formula  space group  method  result
K₂Ni₂Be₃F₁₂  P2₁3  ML-r2SCAN meta-GGA  electronic permittivity by r2SCAN 2.04
MgFeAs₄N₈  Cm  ML-HSE06 hybrid DFT  electronic permittivity 5.22